Surrogate-model predictions

surrogate HSE06 predicts that the nearest-neighbour configuration of substitutional As on the N site and a single Fe interstitial in wurtzite GaN has a binding energy (positive if they attract) (between neutral defects) of 0.25 eV.